compound; space group; method; formation energy [eV/atom]
SnZr4Se; I41md; ML-DFT (r2SCAN); -0.77
PdAsS; P213; ML-DFT (r2SCAN); -0.41
Au3TlS2; P-3m1; ML-DFT (r2SCAN); -0.17
LiBe2InTe4; Pmn21; ML-hybrid DFT (HSE06); -0.60
C14H10FNOS; P-1; ML-r2SCAN+rVV10; -0.10
Rb6Sr2Mg3Cu4O14; Pnma; ML-r2SCAN+U+rVV10; -1.77
Ir13Fe3; Amm2; ML-DFT (r2SCAN); -0.06
Zr3Sc5Cu2Ru3; I4/mmm; ML-DFT (r2SCAN); -0.42
ordered AlSb0.875P0.125; F-43m; ML-hybrid DFT (HSE06); -0.28
VNpTlO6; C2; ML-DFT (r2SCAN); -2.46
La5BaS6; C2/m; ML-r2SCAN+rVV10; -2.45
Zr2Cs2SbAs; P1; ML-DFT (r2SCAN); -0.67
Pd24Co4Mn2Hf3; C2/m; ML-DFT (r2SCAN); -0.39
Mg2Al6Hg24Ge3Pt27; P1; ML-DFT (r2SCAN); -0.33
Hg3Mn2Y3; Immm; ML-DFT (r2SCAN); -0.37
Ca5Fe2Au; I4/mcm; ML-DFT (r2SCAN); -0.10